Estimated by a model fitted to DFT

Calculations on F$_{\mathrm{C}}$–K$_{\mathrm{i}}$ in 4H-SiC (#186) with ML-HSE yield a pair binding energy (positive means attraction) for E$_F$ = E$_v$ + E$_g$/2 of 0.38 eV.